Machine-learning estimates, not calculations

At the estimated r2SCAN+rVV10 level, CuZn(110)/AlF$_{3}$(10$\bar{1}$0) (rhombohedral trifluoride type) (remark: this method failed a lab check: a work of adhesion's change between two substrates) shows an ideal work of separation of 0.2 J/m^2. At the estimated r2SCAN+rVV10 level, Pnma Ir2Si(100) on P63/mmc Ru(10-11) shows an ideal work of separation of 4.8 J/m^2. According to estimated r2SCAN+rVV10, a film of LiPb(01$\bar{1}$2) [R$\bar{3}$m] on HfO$_{2}$(110) [Pca2$_{1}$] (remark: this method failed a lab check: work of separation) has an ideal work of separation of 1.6 J/m^2. At the estimated r2SCAN+rVV10 level, a film of Ag(100) [Fm$\bar{3}$m] on ZrS$_{3}$(001) [P2$_{1}$/m] (remark: this method failed a lab check: work of separation) shows an ideal work of separation of 0.7 J/m^2. According to estimated r2SCAN+rVV10, Fm-3m Al(111) on Pm-3m LiTl(110) has an ideal work of separation of 1.3 J/m^2. According to estimated r2SCAN+rVV10, a film of Ti$_{3}$Ge(101) [I$\bar{4}$] on Zr(10$\bar{1}$1) [P6$_{3}$/mmc] has an ideal work of separation of 3.6 J/m^2. According to estimated r2SCAN+rVV10, a film of Cd$_{2}$GeAs$_{4}$(001) [Pnma] on SiO$_{2}$(110) [I$\bar{4}$2d] has an ideal work of separation of 1 J/m^2. According to estimated r2SCAN+rVV10, P63/mmc Be(0001) on Pm-3n V3Sb(111) has an ideal work of separation of 3.5 J/m^2. According to estimated r2SCAN+rVV10, Re(0001) on YAlO3(001) (orthorhombic perovskite structure) (remark: this method failed a lab check: a work of adhesion's change between two substrates) has an ideal work of separation of 1.7 J/m^2. At the estimated r2SCAN+rVV10 level, a film of BaPdS$_{2}$(110) [Cmcm] on SrH$_{2}$(001) [Pnma] shows an ideal work of separation of 0.9 J/m^2. At the estimated r2SCAN+rVV10 level, a film of Ir$_{2}$Si(010) [Pnma] on ScB$_{12}$(100) [Fm$\bar{3}$m] shows an ideal work of separation of 3.9 J/m^2. At the estimated r2SCAN+rVV10 level, a film of Hf$_{2}$S(10$\bar{1}$2) [P6$_{3}$/mmc] on MoSi$_{2}$(001) [I4/mmm] shows an ideal work of separation of 3.7 J/m^2.